Estimated by a model fitted to DFT

Formula, Space group, System, Theory, Result
zinc-blende ZnS, -, "complex of Ti substituting for Zn and an extra, interstitial O atom", surrogate HSE06, binding energy (positive if they attract) (Ti_Zn(+1) + O_i(-2) → Ti_Zn–O_i(-1)) 1.36 eV
monoclinic Ga2O3, -, complex of P replacing a Ga atom and an O interstitial, ML-estimated HSE06, binding energy (positive if they attract) (Fermi level at mid-gap) 0.29 eV
bulk 2H-MoS2, -, substitutional potassium on the molybdenum sublattice beside arsenic in place of one molybdenum atom, ML-estimated HSE06, pair binding energy for a Fermi level at the conduction band's bottom -0.12 eV
4H-SiC, P63mc, one Zn atom in place of a host Si atom as a nearest neighbour of the Al-on-C substitution, ML-HSE06, complex binding energy for total charge +2 2.46 eV
silicon, -, Ag on the Si site paired with a Co atom at an interstitial site, ML-predicted HSE06, binding energy (positive if they attract) (Ag_Si(-1) + Co_i(0) → Ag_Si–Co_i(-1)) 1.39 eV
bulk hexagonal BN, -, Si at a site normally held by B immediately neighbouring substitutional Na on the B site, ML-estimated HSE06, binding energy (positive if they attract) (Na_B(-2) + Si_B(0) → Na_B–Si_B(-2)) 0.85 eV
"In0.5Ga0.5As, with In and Ga in alternate (001) planes (the real alloy is mostly random)", -, Y on In's site next to interstitial Cr, surrogate HSE06, binding energy (positive if they attract) (Y_In(0) + Cr_i(+2) → Y_In–Cr_i(+2)) 0.17 eV
cubic Y2O3, -, substitutional Sn on the Y sublattice beside F on the O site, ML-HSE06, binding energy of the complex formed via F_O(-1) + Sn_Y(-3) → F_O–Sn_Y(-4) 0.71 eV
monoclinic HfO2, P21/c, one Cu atom in an interstitial position next to one F atom in an interstitial position, estimated HSE06, neutral-state association energy 4.36 eV
beta-Si3N4, P63/m, first-neighbour pair formed by the In_Si substitutional defect and substitutional Mg on the Si site, ML-predicted HSE06, association energy for In_Si(-1) + Mg_Si(0) → In_Si–Mg_Si(-1) 0.48 eV
wurtzite GaN, -, first-neighbour pair formed by the Mn_i defect and As at a site normally held by N, surrogate HSE06, binding energy (positive if they attract) (between neutral defects) 0.23 eV
hexagonal GeO2, -, Mo on Ge's site next to Ti on Ge's site, ML-estimated HSE06, binding energy (positive if they attract) (Mo_Ge(+1) + Ti_Ge(0) → Mo_Ge–Ti_Ge(+1)) 0.2 eV